Estimated by a model fitted to DFT

ML-estimated r2SCAN run on zinc-blende ZnSe, Ba_Zn–V_Zn pair in charge state -2 finished: migration barrier = 1.94 eV
surrogate r2SCAN run on Al2O3, Se atom at an interstitial site, q = +6, corundum finished: energy barrier for diffusion (excluding formation) = 4.56 eV